Estimated by a model fitted to DFT

estimated HSE06 hybrid DFT predicts that the (V(O)–P(O)) defect complex in monoclinic hafnium oxide (remark: shallow levels aren't counted) has a (+7/+5) charge transition level above the VBM of 1.4 eV.